Estimates, from a fitted model

Table. ML-estimated highest optical phonon frequency [cm⁻¹].
Mg4Te2As2O15: 940
Ba3O6SbSc: 670
Ba2GdTaO6: 770
Al0.77Ga0.23As: 380
C2Mn3CrO8: 1500
Ag4ZnP2: 300
Si0.21Ge0.79: 410
Li2Cu(MoO4)2: 930